Crystal, Symmetry, Case, Method, Result
La6S5Sb, No. 12, -, ML-r²SCAN, intrinsic resistivity at 300 K 32.4 μΩ cm
In5P18, No. 156, (10-12)-oriented surface, ML-RPBE, γ_surf 0.30 J m-2